These calculated values have been blurred a little, so none is exact

| Compound | Space group | Case | Theory | Remark | Result |
|---|---|---|---|---|---|
| wurtzite GaN | P63mc | nearest-neighbour pair of P on the N sublattice and C substituting for Ga | approximate HSE06 | C_Ga–P_N(+5) may not be converged; C_Ga–P_N can rearrange into a lower defect | binding energy (positive if they attract) (C_Ga(+2) + P_N(+1) + 2 h⁺ → C_Ga–P_N(+5)) 2.61 eV |
| wurtzite ZnO | - | complex of F at an O site and F on the O site | approximate HSE06 | - | pair binding energy for a Fermi level at the conduction band's bottom -0.36 eV |
| α-quartz SiO2 | - | O interstitial paired with the S_O substitutional defect at nearest-neighbour distance | approximate HSE06 | - | pair binding energy (S_O(+1) + O_i(0) → S_O–O_i(+1)) 3.55 eV |
| 4H-SiC | - | chlorine in place of one carbon atom next to a nitrogen atom occupying a carbon site | approximate HSE06 | - | binding energy (positive if they attract) (between neutral defects) 0.98 eV |
| Si2N2O | Cmc21 | B at a Si site next to substitutional F on the O sublattice | approximate HSE06 | - | binding energy (positive if they attract) (Fermi level at the valence band's top) 1.48 eV |
| Si-I | - | C_Si-P_Si pair | approximate HSE06 | - | pair binding energy for a Fermi level at mid-gap -0.79 eV |
| α-Ge | - | interstitial Li atom immediately neighbouring substitutional B on the Ge site | approximate HSE06 | - | energy gain upon B_Ge(-1) + Li_i(+1) → B_Ge–Li_i(0) 0.3 eV |
| monoclinic ZrO2 | P21/c | C on the O sublattice in the first coordination shell of the La_Zr substitutional defect | approximate HSE06 | - | charge-conserving binding energy for C_O(0) + La_Zr(-1) → C_O–La_Zr(-1) 0.46 eV |
| HfO2 | Pca21 | one C atom in place of a host O atom and N on the O sublattice side by side | approximate HSE06 | - | binding energy (positive if they attract) (C_O(+2) + N_O(-1) → C_O–N_O(+1)) 2.51 eV |
| beta-Ga2O3 | C2/m | single Mg atom replacing Ga as a nearest neighbour of one F atom in place of a host O atom | approximate HSE06 | - | fixed-charge binding energy for F_O(+1) + Mg_Ga(0) → F_O–Mg_Ga(+1) 0.74 eV |
| CuAu-type InGaAs2 | - | Si substituting for Ga and H at an interstitial site on neighbouring sites, an ordered alloy | approximate HSE06 | Si_Ga–H_i(+2) can rearrange into a lower defect | complex binding energy, Si_Ga(+1) + H_i(+1) → Si_Ga–H_i(+2) -0.17 eV |
| rhombohedral LaAlO3 | R-3c | nearest-neighbour pair of the Al monovacancy and the O vacancy | approximate HSE06 | - | complex binding energy, v_Al(-3) + v_O(0) → v_Al–v_O(-3) 0.52 eV |